Estimates, from a fitted model

Columns: ML-estimated dielectric constant ε_∞; ML-estimated bulk modulus [GPa]; ML-estimated modulus of rigidity [gigapascals]
Si0.3N0.7 = 4.6, 276, 241
BeSe$_{0.2}$Te$_{0.8}$ = 6.5, 71, 44.0
NaCo(MoS4)2 = 7.1, 26.5, 15.2
Hg$_3$Br$_2$O$_8$ = 3.9, 36.0, 13.0
HO3 = 2.7, 8.3, 7.2
WSe1.95O0.05 = 12, 50, 36.7
Ga2SiO5 = 3.0, 147, 77
SbO = 7.4, 37.7, 24.8
HgS$_{0.94}$Te$_{0.06}$ = 9, 55, 14.9
phosphorus pentachloride = 3.3, 7.5, 4.45
MgSc2PbSe5 = 8, 58, 29.9
K$_2$Cd$_2$CuP$_6$O$_{19}$ = 2.6, 50.0, 29.1
Cl$_{0.97}$S$_{0.03}$F$_3$ = 2.6, 9.8, 5.4
GaAgS$_3$O$_8$ = 3.2, 34.5, 18.2
I$_3$N = 7.1, 8.4, 5.3
Cd3As1.02P0.98 = 15, 60, 24.1
Zr$_2$F$_6$ = 3.1, 40.6, 26.8
Li$_{0.97}$Rb$_{0.03}$F = 1.9, 65, 44.1
SnN$_2$O$_6$ = 2.9, 19.8, 10.9
LaO$_4$Sb = 3.8, 111, 49.3
Zn$_3$N$_4$ = 6.1, 113, 51
Hf$_{0.46}$Y$_{0.54}$O$_{1.9}$ = 4.0, 171, 95
Zr$_{0.2}$Hf$_{0.8}$Br$_{3.1}$ [P6$_3$/mcm] = 7.4, 16.6, 9.1
La$_2$Pr$_4$MnSe$_6$O$_4$ = 6.6, 79, 36.3